Neural-network predictions for real and hypothetical materials:

When Cu₂SiO₄ [P2₁] is calculated with ML-r2SCAN, the largest atomic magnetic moment is 0.66 μ_B.
We ran ML-r2SCAN on RuNb₃ [Cmcm] and found that its density of states at the Fermi level is 0.620 per eV per atom.
We ran ML-r2SCAN on SrCaPd₂O₆ [Cmmm] and found that its estimated change in the smallest direct energy gap per unit volumetric strain is -1.51 eV.
We ran ML-r2SCAN on Ba2YAlS5 [Cmc21] and found that its maximum shear piezoelectric coefficient d is 7.5 pC/N.